1. melt-quenched amorphous Zr0.78Hf0.19Ba0.03O1.97: ML-r²SCAN+rVV10 (remark: a learned potential made the glass) modulus of elasticity 136 GPa
2. melt-quenched amorphous In0.66Mg0.18Sn0.09Zn0.07O1.42: ML-r²SCAN+rVV10 (remark: a learned potential made the glass) modulus of elasticity 113 GPa
3. amorphous Si69Al18Pb10Mg3 oxide: ML-r²SCAN+rVV10 (remark: a learned potential made the glass) modulus of elasticity 63 GPa
4. melt-quenched amorphous Zn0.58In0.23Zr0.19O1.3: ML-r²SCAN+rVV10 (remark: a learned potential made the glass) modulus of elasticity 104 GPa
5. a-TeO2-Nb2O5-ZrO2 (19 mol% Nb2O5 and 8.3 mol% ZrO2, balance TeO2): ML-r²SCAN+rVV10 (remark: a learned potential made the glass) modulus of elasticity 56 GPa
6. melt-quenched amorphous Ti0.43Si0.3H0.27 (mass density 2.060 g cm⁻³): ML-r²SCAN+rVV10 (remark: a learned potential made the glass) modulus of elasticity 126 GPa
7. melt-quenched amorphous Ti0.65Sr0.35O1.65: ML-r²SCAN+rVV10 (remark: a learned potential made the glass) modulus of elasticity 85 GPa
8. melt-quenched amorphous GaInOx (Ga:In = 51:49): ML-r²SCAN+rVV10 (remark: a learned potential made the glass) modulus of elasticity 113 GPa
9. melt-quenched amorphous Al0.66Ta0.34O1.84: ML-r²SCAN+rVV10 (remark: a learned potential made the glass) modulus of elasticity 128 GPa
10. melt-quenched amorphous Ti0.54Si0.26La0.2O1.9: ML-r²SCAN+rVV10 (remark: a learned potential made the glass) modulus of elasticity 94 GPa
11. melt-quenched amorphous Si0.96Zr0.04Ox: ML-r²SCAN+rVV10 (remark: a learned potential made the glass) modulus of elasticity 67 GPa
12. melt-quenched amorphous SnInGaOx (Sn:In:Ga = 77:15:8): ML-r²SCAN+rVV10 (remark: a learned potential made the glass) modulus of elasticity 127 GPa
13. amorphous Ge54Se25S21: ML-r²SCAN+rVV10 (remark: a learned potential made the glass) modulus of elasticity 37 GPa
14. melt-quenched amorphous Ti0.69Si0.31O2: ML-r²SCAN+rVV10 (remark: a learned potential made the glass) modulus of elasticity 91 GPa
15. melt-quenched amorphous Nb0.06Sb0.44Se0.5: ML-r²SCAN+rVV10 (remark: a learned potential made the glass) modulus of elasticity 23 GPa
16. melt-quenched amorphous Ta0.45Zr0.29Al0.14Si0.12O2.16: ML-r²SCAN+rVV10 (remark: a learned potential made the glass) modulus of elasticity 101 GPa
17. melt-quenched amorphous Ge0.38Te0.21Se0.41: ML-r²SCAN+rVV10 (remark: a learned potential made the glass) modulus of elasticity 21 GPa
18. a-Mo0.69P0.31: ML-r²SCAN (remark: a learned potential made the glass; the modulus is about 15% above a fully relaxed glass's) modulus of elasticity 198 GPa
19. melt-quenched amorphous silicon-carbon-nitrogen-hydrogen (31 at.% Si, 23 at.% C, 33 at.% N and 13 at.% H, mass density 2.019 g cm⁻³): ML-r²SCAN+rVV10 (remark: a learned potential made the glass) modulus of elasticity 117 GPa
20. amorphous La65Si25Li10 oxide: ML-r²SCAN+rVV10 (remark: a learned potential made the glass) modulus of elasticity 78 GPa
21. melt-quenched amorphous Ge0.07Sb0.16Te0.22S0.55: ML-r²SCAN+rVV10 (remark: a learned potential made the glass) modulus of elasticity 18 GPa
22. melt-quenched amorphous Ga0.41Sn0.08Ge0.23S0.28: ML-r²SCAN+rVV10 (remark: a learned potential made the glass) modulus of elasticity 71 GPa
23. melt-quenched amorphous Ga0.6Zr0.3Al0.06Si0.04O1.67: ML-r²SCAN+rVV10 (remark: a learned potential made the glass) modulus of elasticity 118 GPa
24. melt-quenched amorphous In0.16Ga0.07Te0.44Se0.33: ML-r²SCAN+rVV10 (remark: a learned potential made the glass) modulus of elasticity 24 GPa
25. melt-quenched amorphous Zn0.74Ge0.15Si0.08Ga0.03O1.25: ML-r²SCAN+rVV10 (remark: a learned potential made the glass) modulus of elasticity 86 GPa
26. melt-quenched amorphous silicon-carbon-nitrogen-hydrogen (32 at.% Si, 17 at.% C, 16 at.% N and 35 at.% H, mass density 2.322 g cm⁻³): ML-r²SCAN+rVV10 (remark: a learned potential made the glass) modulus of elasticity 144 GPa
27. amorphous Hf57Si21Al13Zr9 oxide: ML-r²SCAN+rVV10 (remark: a learned potential made the glass) modulus of elasticity 127 GPa
28. melt-quenched amorphous Sn0.43W0.3Zn0.18In0.09O2.07: ML-r²SCAN+rVV10 (remark: a learned potential made the glass) modulus of elasticity 85 GPa
29. melt-quenched amorphous Y0.13Ge0.04Te0.83: ML-r²SCAN+rVV10 (remark: a learned potential made the glass) modulus of elasticity 22 GPa
30. melt-quenched amorphous Nb0.53Ti0.47O2.27: ML-r²SCAN+rVV10 (remark: a learned potential made the glass) modulus of elasticity 89 GPa
31. a-Ta0.56Zr0.35C0.09 (mass density 1.875 g cm⁻³): ML-r²SCAN+rVV10 (remark: a learned potential made the glass) modulus of elasticity 104 GPa
32. amorphous Ti38Sc32Al22Si8 oxide: ML-r²SCAN+rVV10 (remark: a learned potential made the glass) modulus of elasticity 127 GPa